Output of a DFT surrogate for known or invented materials (not first-principles results).

ML-r²SCAN+rVV10 run on rhombohedral Gd2Rh3Zn (R-3m, rhombohedral) finished: modulus of elasticity in shear = 48 GPa
ML-DFT (r2SCAN) run on tetragonal TbRhGa3 (I4_1/amd, tetragonal) finished: modulus of elasticity in shear = 49 GPa
ML-DFT (r2SCAN) run on RhAl31Sb8As24 (R3m) finished: modulus of elasticity in shear = 39 GPa
ML-DFT (r2SCAN) run on tetragonal Pd9InZn2 (P4/mmm, tetragonal) finished: modulus of elasticity in shear = 39 GPa
ML-r²SCAN+rVV10 run on Sr3CeTh2P6 (C2/m) finished: modulus of elasticity in shear = 44 GPa
ML-r²SCAN+U run on triclinic Ag6CrF12 (P-1, triclinic) finished: modulus of elasticity in shear = 11 GPa
ML-DFT (r2SCAN) run on monoclinic Ra2SrEuMg4F16 (C2/m, monoclinic) finished: modulus of elasticity in shear = 34 GPa
ML-DFT (r2SCAN) run on tetragonal Tm2Mg (I4/mmm, tetragonal) finished: modulus of elasticity in shear = 28 GPa